GeSi (space group Pmma), (001) surface, from the bulk band edges | ML-HSE | VBM depth below vacuum: 4.87 eV
(110) orthorhombic O7PbPdPr2 surface (space group #74), from the bulk band edges | ML-HSE (remark: 4f levels left out) | VBM depth below vacuum: 6.25 eV
(010) monoclinic CoFe2O12Se4 surface (space group #7), from the bulk band edges | ML-r2SCAN+U | VBM depth below vacuum: 7.33 eV
C24H24O18Yb2 (space group P-1), (001) surface, from the bulk band edges | ML-r2SCAN+rVV10 | VBM depth below vacuum: 6.22 eV
(01-12) trigonal BaHfO8V2 surface (space group #164), from the bulk band edges | ML-r²SCAN | VBM depth below vacuum: 7.92 eV
(10-14) rhombohedral CdO3Po surface (space group #148), from the bulk band edges | ML-r²SCAN | VBM depth below vacuum: 5.78 eV
(023) orthorhombic AuLaOS surface (space group #67), from the bulk band edges | ML-r²SCAN | VBM depth below vacuum: 4.61 eV
(010) triclinic Cl3SiTl2 surface (space group #1), from the bulk band edges | ML-r2SCAN+rVV10 | VBM depth below vacuum: 4.94 eV